| Crystal | Symmetry | Theory | Hydrostatic bulk modulus [GPa] |
|---|---|---|---|
| Mg2Pt4As | P4/mmm | ML-r2SCAN meta-GGA | 156 |